Estimated by a model fitted to DFT

We ran ML-predicted HSE06 on the Li interstitial and Al at a site normally held by C side by side in C [Fd-3m] (remark: shallow levels aren't counted) and found that its +1/0 level relative to the VBM is 0.29 eV. We ran estimated HSE06 on the Ni_Ti-Be_i pair in tetragonal SrTiO3 (remark: shallow levels aren't counted) and found that its +1/0 charge-state transition energy above the VBM is 0.95 eV. We ran ML-predicted HSE06 on substitutional Mg on the Si sublattice paired with a Re_Si substitution in beta-Si3N4 (remark: shallow levels aren't counted) and found that its transition level above valence band (+1/0) is 0.64 eV. When a nearest-neighbor pair of Mg substituting for W and substitutional Ba on the W sublattice in bulk 2H-WS2 is calculated with ML-HSE06 (remark: shallow levels aren't counted), the transition level above valence band (0/-1) is 0.71 eV. When Na on the Al site next to interstitial C in sapphire (Al2O3) is calculated with ML-estimated HSE06 (remark: shallow levels aren't counted), the -2/-3 charge-state transition energy above the VBM is 6.15 eV. We ran surrogate HSE06 on the O vacancy adjacent to a vacancy on the O sublattice in monoclinic ZrO2 (remark: shallow levels aren't counted) and found that its 0/-1 thermodynamic level (from VBM) is 4.79 eV. When Be at a C site next to a Ni_i interstitial in 4H-SiC is calculated with surrogate HSE06 (remark: shallow levels aren't counted), the transition level above valence band (+2/+1) is 0.09 eV. When a single F interstitial as a nearest neighbour of the Li_Ge substitutional defect in diamond-cubic Ge is calculated with estimated HSE06 (remark: shallow levels aren't counted), the energy of the 0/-2 transition above the valence band top is 0.44 eV. We ran ML-HSE06 on Mn on Hf's site next to interstitial O in monoclinic HfO2 (remark: shallow levels aren't counted) and found that its ε(+2/+1) referenced to the valence band edge is 0.72 eV. We ran ML-HSE06 on the Al_Si-O_i complex in α-quartz SiO2 [P3221] (remark: shallow levels aren't counted) and found that its +2/+1 charge-state transition energy above the VBM is 0.24 eV. We ran ML-HSE06 on Al in place of one Ge atom paired with As replacing an O atom in rutile GeO2 (remark: shallow levels aren't counted) and found that its position of the -1/-2 level above the VBM is 2.88 eV. We ran estimated HSE06 on I on Te's site next to Re on Cd's site in sphalerite-type CdTe (remark: shallow levels aren't counted) and found that its ε(+1/0) above the valence band maximum is 1.37 eV.